ML-hybrid DFT (HSE06) gives the Oᵢ defect in YMnGeO₅ in C2/m (remark: further charges may be stable) a charge-state transition level (+1/0) referenced to the VBM of 0.80 eV.